amorphous SiO$_{2}$/HfO$_{2}$ gate stack with 75% Ac–25% Be oxide dipole layer | ML-r2SCAN (remark: a learned potential made the glass; this method failed a lab check; the HfO2 is largely crystalline) | threshold shift -0.493 V
amorphous SiO$_{2}$/HfO$_{2}$ gate stack with 75% Al–25% Ge oxide dipole layer | ML-r2SCAN (remark: a learned potential made the glass; this method failed a lab check; the HfO2 is largely crystalline) | threshold shift 0.176 V
amorphous SiO2/HfO2 with an oxide layer of 75% Mg and 25% Y | ML-r2SCAN (remark: a learned potential made the glass; this method failed a lab check; the HfO2 is largely crystalline) | threshold shift -0.366 V
amorphous SiO$_{2}$/HfO$_{2}$ gate stack with 75% B–25% Ge oxide dipole layer | ML-r2SCAN (remark: a learned potential made the glass; this method failed a lab check; the HfO2 is largely crystalline) | threshold shift -0.151 V
amorphous SiO$_{2}$/HfO$_{2}$ gate stack with 75% Lu–25% Mg oxide dipole layer | ML-r2SCAN (remark: a learned potential made the glass; this method failed a lab check; the HfO2 is largely crystalline) | threshold shift -0.264 V
a-SiO$_{2}$/YO_x/a-HfO$_{2}$ | ML-r2SCAN (remark: a learned potential made the glass; this method failed a lab check; the HfO2 is largely crystalline) | threshold shift -0.389 V
a-SiO$_{2}$/NaO_x/a-HfO$_{2}$ | ML-r2SCAN (remark: a learned potential made the glass; this method failed a lab check; the HfO2 is largely crystalline) | threshold shift -1.634 V
amorphous SiO$_{2}$/HfO$_{2}$ gate stack with 75% Lu–25% Ba oxide dipole layer | ML-r2SCAN (remark: a learned potential made the glass; this method failed a lab check; the HfO2 is largely crystalline) | threshold shift -0.580 V
amorphous SiO$_{2}$/HfO$_{2}$ gate stack with 50% Be–50% Sr oxide dipole layer | ML-r2SCAN (remark: a learned potential made the glass; this method failed a lab check; the HfO2 is largely crystalline) | threshold shift -0.661 V
amorphous SiO$_{2}$/HfO$_{2}$ stack with an oxide layer whose cations are 50% germanium and 50% carbon at a combined areal density of 3.6×10¹⁴ cm⁻² | ML-r2SCAN (remark: a learned potential made the glass; this method failed a lab check; the HfO2 is largely crystalline) | threshold shift -0.320 V
amorphous SiO$_{2}$/HfO$_{2}$ gate stack with 75% Ho–25% Na oxide dipole layer | ML-r2SCAN (remark: a learned potential made the glass; this method failed a lab check; the HfO2 is largely crystalline) | threshold shift -0.773 V
amorphous SiO$_{2}$/HfO$_{2}$ gate stack with 75% Tl–25% Lu oxide dipole layer | ML-r2SCAN (remark: a learned potential made the glass; this method failed a lab check; the HfO2 is largely crystalline) | threshold shift -0.972 V